Surrogate-model predictions

Crystal	System	Theory	Remark	(2-/0) defect level above the top of the valence band [eV]
baddeleyite-type HfO2	K–Li defect pair (K_{i}–Li_{Hf})	estimated hybrid DFT (HSE06)	shallow levels aren't counted	1.54